A machine-learned model estimated all of the following values to approximate the stated functional; they are not calculations or measurements. Some random noise has been added.

Our estimated r2SCAN+rVV10 estimate of the relaxed separation work for a film of Cu (111) on MoO₃ (100) (molybdite structure) with an amount of Cl equivalent to 0.20 ML at the interface (remark: this method failed a lab check: a work of adhesion's change between two substrates) is about 0.65 J/m2.
The estimated DFT (r2SCAN) functional places the best-site segregation energy for an interface between LaIr₂ (relaxed from COD 2310884) and SiGe (100) containing the N-on-Si substitution (remark: an idealized interface) at -3.0 eV.
In this work, the segregation energy (minimum dopant energy over interface sites minus its energy within the semiconductor) for the Te_Si substitutional defect where PdGa₅ meets Si (110) (remark: an idealized interface) at the estimated DFT (r2SCAN) level is -2.0 eV.
What does estimated DFT (r2SCAN) give for the segregation energy per dopant atom of interstitial Zn at the interface between HfN and Si (110) (remark: an idealized interface)? about -1.38 eV.
Turning to the Al-B pair (Al_i–B_i) in diamond cubic Si (Fd-3m, No. 227), the estimated hybrid DFT (HSE06) binding energy (positive if they attract) (between neutral defects) amounts to about 1.77 eV.
Our estimated hybrid DFT (HSE06) estimate of the pairing energy (positive means attraction) for neutral pair from neutral constituents for the ruthenium-lithium pair (Ru_Si–Li_Si) in zinc-blende Si0.5Ge0.5 (long-range-ordered alloy) is 0.8 eV.
If estimated DFT (r2SCAN) is used for the N_i defect sitting between the Lu₃Si₅ film and the Ge (100) surface (remark: an idealized interface), the resulting interfacial segregation energy (energy at the preferred interface site, taking the semiconductor interior as zero) is about -3.0 eV.
Based on estimated DFT (r2SCAN), the work of separation (relaxed separated slabs minus the joined interface, per unit area, with the impurity on its preferred side) for a film of K (110) on LaB₆ (111) (calcium hexaboride structure) with 9.4 Zr atoms per square nanometre at the interface (remark: not checked against measurements) is estimated at 0.7 J/m2.
According to estimated DFT (r2SCAN), the relaxed film-substrate work of separation for an overlayer of Co (0001) on MgWO₄ (010) (wolframite structure) with 8.7e14 F atoms per square centimetre at the buried interface (remark: not checked against measurements) equals 0.43 J/m2.
What does estimated DFT (r2SCAN) give for the best-site segregation energy of the La₅Si₃/Si (100) heterointerface hosting Zn occupying one Si site (remark: an idealized interface)? about -1.6 eV.
[estimated hybrid DFT (HSE06)] The interstitial detachment energy (cost of moving the added interstitial far from the cluster, all species neutral) for one Na atom in an interstitial position added to a vacancy with three P on neighbouring lattice sites in diamond-cubic germanium is about 2.38 eV.
Here the defect-defect binding energy for a complex of a single Si atom replacing W and a single B adatom at nearest-neighbour separation in WS₂ monolayer (remark: all defects neutral) is given by estimated hybrid DFT (HSE06) as 4.60 eV.
The table lists the estimated DFT (r2SCAN) best-site segregation energy (interface minus semiconductor interior) for GdSi₂ on Ge (100) with the Na_i defect at the interface (remark: an idealized interface) as -1.15 eV.
The estimated DFT (r2SCAN) functional places the segregation energy (dopant energy at the best interface site minus that inside the semiconductor) for one Be atom in place of a host Ge atom at the interface of a-Sc₀.₉Si₀.₁O₁.₅₅ on Ge (100) (remark: an idealized interface; a learned potential made the glass) at about -1.8 eV.
Modelling In substituting for Si complexed with a Zr interstitial in zirconium silicate (I4<sub>1</sub>/amd) with estimated hybrid DFT (HSE06), one finds that the E<sub>b</sub> (positive = bound) for neutral pair from neutral constituents is 7.3 eV.
In this work, the interfacial work of separation (both surfaces relaxed, impurity retained by the one that binds it more strongly) for Sb (0001)/SrF₂ (111) (fluorite structure) with 7.0 atoms of Cr per square nanometre between film and substrate (remark: not checked against measurements) at the estimated DFT (r2SCAN) level is 0.39 J/m2.
